Predictions of a model fitted to DFT for known or invented materials (not simulated directly).

[ML-r2SCAN+rVV10 with HSE06 band edges] cubic CdS (110) covered by tetragonal TiAlN2 (001) [rock salt (100)] (remark: this method failed a lab check): electron barrier height = 0.01 eV
[ML-r2SCAN+rVV10 with HSE06 band edges] I4/m Nb5Se4(110) on P-3m1 SrZn2As2(10-11) (remark: this method failed a lab check): electron barrier height = 0.81 eV
[ML-r2SCAN+rVV10 with HSE06 band edges] tetragonal SnO2 (110) covered by hexagonal Ru (0001) (remark: this method failed a lab check): electron barrier height = -0.06 eV
[ML-r2SCAN+rVV10 with HSE06 band edges] tetragonal BiOF (001) covered by D8m W5Si3 (110) (remark: this method failed a lab check): electron barrier height = 0.60 eV
[ML-r2SCAN+rVV10 with HSE06 band edges] Im-3m Nb(110) on I4/m CsAgO(101) (remark: this method failed a lab check): electron barrier height = 0.53 eV
[ML-r2SCAN+rVV10 with HSE06 band edges] orthorhombic MgSiN2 (010) covered by ζ-Fe2N-type V2C (110) (remark: this method failed a lab check): electron barrier height = 2.53 eV
[ML-r2SCAN+rVV10 with HSE06 band edges] cubic InSb (100) covered by tetragonal FePt (100) (remark: this method failed a lab check): electron barrier height = -0.06 eV
[ML-r2SCAN+rVV10 with HSE06 band edges] orthorhombic CaSnO3 (001) covered by hexagonal Ti2AlC (0001) (remark: this method failed a lab check): electron barrier height = 0.07 eV
[ML-r2SCAN+rVV10 with HSE06 band edges] Pm-3n W(100) on P21/m TiS3(001) (remark: this method failed a lab check): electron barrier height = 0.03 eV
[ML-r2SCAN+rVV10 with HSE06 band edges] monoclinic In6S7 (100) covered by face-centered cubic Al (111) (remark: this method failed a lab check): electron barrier height = 0.21 eV
[ML-r2SCAN+rVV10 with HSE06 band edges] P21/m HfTe3(001) on R-3m RbErS2(0001) (remark: this method failed a lab check; 4f levels left out): electron barrier height = 2.99 eV
[ML-r2SCAN+rVV10 with HSE06 band edges] P63/mmc Ti(0001) on Pnma CaSnO3(010), fit 3 (remark: this method failed a lab check): electron barrier height = 0.23 eV
[ML-r2SCAN+rVV10 with HSE06 band edges] orthorhombic Sb2Se3 (100) covered by cubic RuAl (111) (remark: this method failed a lab check): electron barrier height = 0.65 eV
[ML-r2SCAN+rVV10 with HSE06 band edges] Fm-3m Cu(111) on P42/mnm SnO2(110) (remark: this method failed a lab check): electron barrier height = -0.12 eV
[ML-r2SCAN+rVV10 with HSE06 band edges] rhombohedral NaTlO2 (10-14) covered by face-centered cubic Al (111) (remark: this method failed a lab check): electron barrier height = -0.58 eV
[ML-r2SCAN+rVV10 with HSE06 band edges] half-Heusler NbFeSb (110) covered by face-centered cubic Au (100) (remark: this method failed a lab check): electron barrier height = 0.64 eV
[ML-r2SCAN+rVV10 with HSE06 band edges] orthorhombic Sc2Te3 (001) covered by cubic RuAl (110) (remark: this method failed a lab check): electron barrier height = 0.18 eV
[ML-r2SCAN+rVV10 with HSE06 band edges] monoclinic SrSiO3 (10-1) covered by tetragonal TiAlN2 (001) [rock salt (100)] (remark: this method failed a lab check): electron barrier height = 0.79 eV
[ML-r2SCAN+rVV10 with HSE06 band edges] Pnma NiSi(001) on I-42m Cu2ZnGeSe4(001), fit 2 (remark: this method failed a lab check): electron barrier height = 0.04 eV
[ML-r2SCAN+rVV10 with HSE06 band edges] γ-Ca2GeO4 (010) covered by cubic ZrRu (100) (remark: this method failed a lab check): electron barrier height = 0.62 eV
[ML-r2SCAN+rVV10 with HSE06 band edges] rhombohedral Bi2Se3 (0001) covered by MAX-phase Ti2GaN (10-10) (remark: this method failed a lab check): electron barrier height = -0.85 eV
[ML-r2SCAN+rVV10 with HSE06 band edges] orthorhombic PdSe2 (001) covered by tetragonal FePt (101) (remark: this method failed a lab check): electron barrier height = 0.31 eV
[ML-r2SCAN+rVV10 with HSE06 band edges] hexagonal SrAgP (10-10) covered by monoclinic MoO2 (10-1) (remark: this method failed a lab check): electron barrier height = 1.08 eV
[ML-r2SCAN+rVV10 with HSE06 band edges] cubic CoCr2O4 (100) covered by α-Ga (111) (remark: this method failed a lab check): electron barrier height = 1.87 eV